{"compound": "CoSc6Sn2", "space_group": "P-62m", "method": "ML-r²SCAN", "Drude plasma frequency [eV]": 2.36}
{"compound": "Pd9Ta2V", "space_group": "P4/mmm", "system": "(201) face", "method": "ML-r²SCAN", "E_surf [J m⁻²]": 1.89}
{"compound": "non-crystalline Al19Si17.5O63.5", "method": "ML-r²SCAN", "remark": "a learned potential made the glass", "static relative permittivity": 5.79}
{"compound": "GaS", "space_group": "P-6m2", "system": "N on S's site", "method": "ML-r2SCAN+rVV10 with HSE06 band edges", "remark": "further charges may be stable", "acceptor ionization energy (0/−) [eV]": 0.57}